Output of a DFT surrogate for possibly hypothetical materials (not first-principles results):

[ML-r2SCAN with hybrid band edges] amorphous Sc0.9Lu0.1Se1.5 on GaN (remark: a learned potential made the glass; this method failed a lab check): electron barrier = 0.97 eV
[ML-r2SCAN+rVV10 with HSE06 band edges] Ag(111) on CaSnO3(001) (orthorhombic perovskite structure): electron barrier = 0.91 eV
[ML-r2SCAN, quasi-harmonic to first order] La3ScO6 (No. 36): mean linear thermal expansion at 300 K by r2SCAN = 9.2 10⁻⁶/K
[ML-r²SCAN] LaInS3 (No. 11), T = 300 K: isotopically pure lattice thermal conductivity = 1.78 W/(m K)
[ML-r²SCAN] Y2Ag2Tl3 (No. 12): plasma frequency = 3.83 eV
[ML-HSE] a-Si0.65Ta0.24Ti0.11O1.082N0.692 (remark: a learned potential made the glass): predicted gap with tail states = 3.10 eV
[ML-r2SCAN+rVV10] Mg2SbI (No. 166): bulk modulus = 32.7 GPa
[ML-r²SCAN] La5Ta6MnInGa4 (No. 200): energy of formation = -0.20 eV/atom
[ML-r2SCAN+rVV10] NiAl(110) on VSi2(11−21) (C40 structure) (remark: this method failed a lab check): work of separation = 3.03 J/m²
[ML-r2SCAN+rVV10] Cs2InHCl6 (Cm): hole mass = 4.0 m_e
[ML-r²SCAN] Pd3Pb/BP(001) Schottky junction: interface energy = 0.68 J/m²
[ML-r2SCAN+rVV10 with HSE06 band edges] monolayer arsenene on MoSi2(110) (remark: this method failed a lab check): electron barrier = 0.70 eV
[ML-r2SCAN with hybrid band edges] amorphous TiO1.45N0.36 deposited on Si (remark: a learned potential made the glass; this method failed a lab check): electron barrier = -0.14 eV
[ML-PBEsol+U] RbBaSnNbO6 (No. 216): static permittivity = 28.0
[ML-r²SCAN] (100)-oriented Ge5Si3O16 surface (No. 65): surface energy = 1.27 J/m2
[ML-HSE06 on a learned potential's paths] HgCd3S4 (No. 215), Cd_i migration, ion charge: 2, path: the easiest: migration barrier = 0.59 eV